About these data: all values are estimated by a machine-learned model of the named method and are neither calculated nor measured. Some random noise has been added.

Within the ML-estimated r2SCAN+rVV10 approximation, the film-substrate work of separation (including relaxation, with the impurity remaining on the surface where it is more stable) for a layer of Au(111) on a substrate of ζ-Fe2N-type W2C(111) with Zr at 0.62 monolayer coverage sandwiched between them (remark: this method has passed no lab check, and failed one on pairs that react) takes the value 4.2 J/m².
Based on ML-estimated HSE06, the trapping energy (energy released when the neutral cluster binds one more neutral interstitial) for the complex formed when the H_i defect joins a dopant-vacancy complex of composition P4V in Si (Fd-3m) is estimated at about 1.63 eV.
Using ML-estimated r2SCAN, we find that the dopant segregation energy (positive if the dopant prefers the semiconductor interior to every interface site) for one Ni atom in an interstitial position at an interface site in the Ni2Si/Ge(001) stack (remark: an idealized interface) is -1.81 eV.
As for a complex of one vacancy and four Al on adjoining lattice sites in germanium after capturing the Al_i defect, the neutral-interstitial binding energy with ML-estimated HSE06 comes out at 2.4 eV.
We consider Ge at a site normally held by N paired with an empty N lattice site at nearest-neighbour distance in orthorhombic Si2N2O, for which the ML-estimated HSE06 complex binding energy (sum of the two neutral formation energies minus that of the neutral pair) is 2.33 eV.
